Estimates, from a fitted model

For each compound: ML-estimated room-temperature thermal conductivity [W/mK]; ML-estimated bulk modulus [GPa]; ML-estimated formation enthalpy [eV atom⁻¹]
Ca$_{0.95}$Sr$_{0.05}$SO$_4$ is 4.1 53 -2.5
Ca2Ti7Sn3O22 is 2.4 177 -3.0
FeS$_3$F is 3.1 28.0 -0.8
Zn$_{0.9199}$Cd$_{0.08}$S is 7.5 75 -1.0
ZnGeSb$_2$ [I$\bar{4}$2d] is 7.1 57 -0.08
Co$_7$Zn$_6$Se$_4$S$_{12}$ is 3.6 80 -0.66
Ca$_{2.88}$Fe$_{0.09}$Co$_{0.0018}$Zn$_{0.0282}$Ga$_2$Si$_3$O$_{12}$ is 5.3 161 -3.1
La0.95Nd0.05S is 29 87 -2.4
CrMgPC$_8$N$_8$ is 4.6 42.3 0.10
Ga0.8B0.2N is 16 217 -0.76
MgO$_{0.01}$S$_{0.99}$ is 9 77 -1.8
Ta0.25V0.75N1.02 is 18 285 -1.2
ZrLa$_2$Se$_5$ is 1.1 69 -2.0
NbCl$_{0.08}$Br$_{4.92}$ is 0.76 11.0 -1.0
Ba0.29Sr0.71SnO3 is 3.2 167 -2.6
NiTmAs is 5.4 114 -1.1